Machine-learning estimates for possibly hypothetical materials (not first-principles results):

the junction between GaAs1−xPx (x = 0.3125) and In0.125Al0.875P0.9375Sb0.0625, (110) orientation, at the in-plane lattice constant of Ge was studied in ML-HSE06 with spin–orbit coupling (remark: this method failed a lab check), where its ΔEv (GaAs0.6875P0.3125 relative to In0.125Al0.875P0.9375Sb0.0625) equals 0.56 eV.